Estimated by a model fitted to DFT

* P63/mmc Ti(10-11) on R-3 MgTiO3(01-12): estimated r2SCAN+rVV10 (remark: this method failed a lab check: work of separation) work of interfacial separation 2.6 J m⁻²
* Po(100)/W2C(111): estimated r2SCAN+rVV10 work of interfacial separation 2.3 J m⁻²
* RbBr(100)/CrI3(0001): estimated r2SCAN+rVV10 work of interfacial separation 0.2 J m⁻²
* CuAu(001)/AlN(10-10): estimated r2SCAN+rVV10 (remark: this method failed a lab check: work of separation) work of interfacial separation 2.3 J m⁻²
* Tl(0001) in contact with W-ended W2B(001) (CuAl2 type): estimated r2SCAN+rVV10 (remark: this method has passed no lab check, and failed one on pairs that react) work of separation (WoS) 2.2 J m⁻²
* Dy(10-10)/FePt(001): estimated r2SCAN+rVV10 work of interfacial separation 3.8 J m⁻²
* hexagonal La(0001)/BaTiSi3O9(0001): estimated r2SCAN+rVV10 (remark: this method failed a lab check: work of separation) work of interfacial separation 1.8 J m⁻²
* FeNi3(111)/BAs(110): estimated r2SCAN+rVV10 (remark: this method failed a lab check: work of separation) work of interfacial separation 2.7 J m⁻²
* trigonal SiO2(10-10)/CuBS2(101): estimated r2SCAN+rVV10 work of interfacial separation 1.9 J m⁻²
* Mo2C(010)/Tc(10-10): estimated r2SCAN+rVV10 work of interfacial separation 5 J m⁻²
* TaO2(100)/CaMg2Bi2(0001): estimated r2SCAN+rVV10 (remark: this method failed a lab check: work of separation) work of interfacial separation 1 J m⁻²
* Fm-3m Pt(100) on Immm K2PtS2(001): estimated r2SCAN+rVV10 (remark: this method failed a lab check: work of separation) work of interfacial separation 0.7 J m⁻²